crystal; space group; theory; result
BaGaSbO; Pbcm; ML-r²SCAN; low-frequency dielectric constant 16.1
tetragonal CoAl5ZnBe3; No. 99; ML-r²SCAN; predicted energy band gap 0.00 eV